Machine-learning estimates, not calculations

monoclinic ZrO2, Sb_Zr substitution beside Cl substituting for O
functional: surrogate HSE06
remark: shallow levels aren't counted
E_C − ε(+4/+2): 4.97 eV